Q: What does ML-r2SCAN give for Ru6ZnP4 (space group P-6m2)?
A: The longitudinal elastic wave velocity (vl) is 6.4 km s⁻¹.

Q: What does ML-r2SCAN give for Ca8Mg2F (space group C2/m)?
A: The longitudinal elastic wave velocity (vl) is 4.5 km s⁻¹.

Q: What does ML-r2SCAN give for ScCoRu2 (space group R32, no. 155)?
A: The longitudinal elastic wave velocity (vl) is 5.5 km s⁻¹.

Q: What does ML-r2SCAN give for SrVHSnO6 (space group P21/c)?
A: The longitudinal elastic wave velocity (vl) is 5.2 km s⁻¹.

Task: estimate the ML-r2SCAN result for ScTi2InC (space group P4/mmm, no. 123).
Answer: longitudinal elastic wave velocity (vl) 7.0 km s⁻¹

Q: What does ML-r2SCAN give for Ta5ZrRu6 (space group Immm, no. 71)?
A: The longitudinal elastic wave velocity (vl) is 5.1 km s⁻¹.

Task: estimate the ML-r2SCAN result for Co7GaMn2 (space group Fm-3m, no. 225).
Answer: longitudinal elastic wave velocity (vl) 5.8 km s⁻¹

Task: estimate the ML-r2SCAN result for Mn6In9PtAu23 (space group P4_2/mmc, no. 131).
Answer: longitudinal elastic wave velocity (vl) 3.2 km s⁻¹

Q: What does ML-r2SCAN+U give for Y2CaTiO6 (space group P2_1/c, no. 14)?
A: The longitudinal elastic wave velocity (vl) is 7.3 km s⁻¹.

Task: estimate the ML-r2SCAN result for NbIrAuSe4S4 (space group P-42m, no. 111).
Answer: longitudinal elastic wave velocity (vl) 3.0 km s⁻¹

Task: estimate the ML-r2SCAN result for La6Tl3Hg3Bi3O23 (space group P-1).
Answer: longitudinal elastic wave velocity (vl) 4.4 km s⁻¹

Task: estimate the ML-r2SCAN result for Y2Sn2Bi8SeS (space group P3, no. 143).
Answer: longitudinal elastic wave velocity (vl) 2.6 km s⁻¹

Q: What does ML-r2SCAN give for Cs2K5Rb3N10O30 (space group P2_1/c, no. 14)?
A: The longitudinal elastic wave velocity (vl) is 3.2 km s⁻¹.

Q: What does ML-r2SCAN give for CeCoSb (space group Pnma, no. 62)?
A: The longitudinal elastic wave velocity (vl) is 4.0 km s⁻¹.

Task: estimate the ML-r2SCAN result for FrRb8Ta2AlH22 (space group R-3m, no. 166).
Answer: longitudinal elastic wave velocity (vl) 2.9 km s⁻¹

Task: estimate the ML-r2SCAN result for NiCu4Ge (space group P4/nmm, no. 129).
Answer: longitudinal elastic wave velocity (vl) 5.0 km s⁻¹